Compound, Space group, System, Method, Remark, Result
MnTi₃S₆, P6₃22, -, ML-r²SCAN, -, compression modulus 63 GPa
MgTiSiO₅, C2/c, -, ML-r²SCAN, -, predicted electronic band gap 3.37 eV
Cd₂SeS, P4̄m2, "lithium at the cadmium position, defect formation energy minimized over growth conditions", ML-r2SCAN+rVV10 with HSE06 band edges, further charges may be stable, energy of defect formation with the Fermi level at the gap centre 0.45 eV
MgGaFe7Sn4Pd, Pm, -, ML-r²SCAN, -, plasma frequency ω_p 3.30 eV
Cu(001) on Zr-terminated SrZrO₃(101), -, -, ML-r2SCAN+rVV10 with HSE06 band edges, -, electron injection barrier 1.90 eV
GeHf₂N₄, P6₃/m, -, ML-r²SCAN, -, shear modulus 84 GPa
CsRbKH3, P21/m, -, ML-G0W0 with spin-orbit coupling, -, predicted electronic band gap 5.01 eV
Os(101̄0)/single-layer SnSe₂, -, -, ML-r2SCAN+rVV10 with HSE06 band edges, this method failed a lab check, electron injection barrier 0.39 eV
C₁₄H₈N₂O₆U, P1̄, "carbon diffusing interstitially, ion charge: 4, path: the easiest", ML-r2SCAN on a learned potential's paths, -, activation barrier for hopping 0.82 eV
MoC, I4₁md, -, ML-r²SCAN, -, resistivity ρ at 300 K 12.0 μΩ-cm
S₂H₁₀Bi₂N₂O₄, C2/c, -, ML-r2SCAN+rVV10, -, effective mass of holes 1.50 mₑ
Hg₈Ca₇IrO₁₆, C2/m, -, ML-HSE06, -, predicted electronic band gap 1.73 eV
NbZn₃ on a 6H-SiC(0001) substrate, -, -, ML-r²SCAN, -, interfacial energy 1.73 J/m2
Pd₅B₂, C2/c, (111̄) facet, ML-r²SCAN, -, meta-GGA (r2SCAN) adsorption energy for *N -0.07 eV
Ba₂CuSe₃O₁₂, Cm, -, ML-r2SCAN+U, -, electron effective mass 19.9 mₑ
melt-quenched amorphous (SiO₂)₀.₈₁(HfO₂)₀.₁₉, -, -, ML-r2SCAN with HSE06's shift, a learned potential made the glass; this method failed a lab check, predicted Tauc optical gap 6.45 eV
Bi₂PbSe₄, C2/m, -, ML-r2SCAN+rVV10, -, compression modulus 33.5 GPa
EuTaSi₃, P1, -, ML-r²SCAN, -, resistivity ρ at 300 K 74 μΩ-cm
Fe(110) on B-terminated NbB₂(0001), -, -, ML-r2SCAN+rVV10, this method failed a lab check, ideal work of separation 4.89 J/m2
Mg₂Zn₃SeS₄, Cm, "neutral missing sulfur atom, in the sulfur-rich limit", ML-r²SCAN, -, E_form 4.16 eV
SnCoIr₂B₂, Cmmm, -, ML-r²SCAN, -, shear modulus 91 GPa
Zn₂Se₃S, Pc, (010) facet, ML-r2SCAN+rVV10, -, ionization potential (IP) 5.40 eV
In₃AsP₂, Cc, oxygen at the phosphorus position, ML-DD-RSH-CAM, further charges may be stable, (+1/0) defect level above the top of the valence band 1.03 eV
Ba₂NiAuAs₂, P6̄m2, "Ni–Au antisite pair, charge: 0", ML-r²SCAN, -, close anti-site pair energy 0.37 eV
Mn₃B₇O₁₃F boracite, -, -, ML-r2SCAN+U, -, shear modulus 83 GPa
"Fe(110) [Im3̄m]/SnO₂(110) [P4₂/mnm] interface, lattice match 3", -, -, ML-r2SCAN+rVV10 with HSE06 band edges, this method failed a lab check, electron injection barrier -0.26 eV
CaAgSb, Pnma, "sulfur at the antimony position, defect formation energy minimized over growth conditions", ML-r2SCAN with HSE06 band edges, further charges may be stable, energy of defect formation with the Fermi level at the gap centre 1.96 eV
melt-quenched amorphous Si₀.₇₇La₀.₁₃Ti₀.₁O₁.₀₇N₀.₅₇₆, -, -, ML-r2SCAN+rVV10, a learned potential made the glass, Young's modulus (Y) 116 GPa
NiAl(110) on LiF(001), -, -, ML-r2SCAN+rVV10 with HSE06 band edges, -, electron injection barrier 5.70 eV
"film of Sb(0001) [R3̄m] on Cr₂AlC(0001) [P6₃/mmc], lattice match 2", -, -, ML-r2SCAN+rVV10, this method failed a lab check, ideal work of separation 2.35 J/m2
Im-3m W(110) on Fm-3m Rb2Te(110), -, -, ML-r2SCAN+rVV10, this method failed a lab check, ideal work of separation 1.07 J/m2
MgP₂O₆, C2/c, fluorine at the oxygen position, ML-HSE06, further charges may be stable, (+1/0) defect level above the top of the valence band 4.65 eV